These calculated values have been blurred a little, so none is exact

Calculations on the S_O-V_O pair in charge state 0 in polar orthorhombic HfO2 with approximate HSE06 (remark: At the highest saddle the closed shell isn't the lowest electronic state) yield a migration enthalpy (along [1 0 0]) of 2.87 eV. Calculations on H migration by the interstitial mechanism in SiC (F-43m) (3C, charge +1) with approximate HSE06 yield an activation energy for migration (in all three dimensions) of 0.83 eV. Calculations on interstitially diffusing K in charge state +1 in ZnS (zinc-blende) with approximate r2SCAN (remark: The lowest form's or the saddle's largest moves, in the smaller cell and then in HSE06, add up to over 0.8 Å, so HSE06's value is less sure) yield a migration barrier (in all three dimensions) of 0.32 eV.